Predictions of a model fitted to DFT for materials that may not exist:

ML-r2SCAN+rVV10 run on K2SrHgSb2 [P-1], at 300 K finished: phonon thermal conductivity of the isotopically pure crystal = 0.65 W/m-K
ML-DFT-r2SCAN run on AgNi3Mg4 [Pmm2, no. 25] finished: plasma frequency ωp = 5.07 eV
ML-HSE06 with spin–orbit coupling run on AlxGa1−xAs (x = 0.75)/MgSe1−xTex (x = 0.25) (substrate: InP(001)) (remark: this method failed a lab check) finished: band offset CBM(second layer) − CBM(first layer) = 0.18 eV
an ML model of a dielectric-dependent hybrid with spin–orbit coupling run on β-AlxIn1−xGaO3 (x = 0.5)/β-Al0.5In0.25Ga1.25O3 (substrate: β-AlIn0.5Ga0.5O3(010)) (remark: this method failed a lab check) finished: band offset VBM(first layer) − VBM(second layer) = 0.09 eV